ordered Mg0.5Cd0.5S in No. 156
functional: ML-GW (G₀W₀@r2SCAN)
predicted energy band gap: 3.55 eV

Rb2AgGaH6 in No. 8
functional: ML-HSE06
predicted energy band gap: 4.20 eV

SrHg3Ti4O12 in No. 12
functional: ML-HSE06
predicted energy band gap: 3.19 eV

Nb2Ni2Al2Ge7 in No. 44
functional: ML-HSE06
predicted energy band gap: 0.00 eV

BaMgPdO3 in No. 44
functional: ML-HSE06
predicted energy band gap: 2.16 eV

SmDy3Ag2S2 in Cmcm
functional: ML-HSE06
remark: 4f levels left out
predicted energy band gap: 0.00 eV

SrPt4Sb6 in No. 149
functional: ML-HSE06
predicted energy band gap: 0.00 eV

BiCuPdS3 in No. 19
functional: ML-G0W0 with spin-orbit coupling
predicted energy band gap: 0.73 eV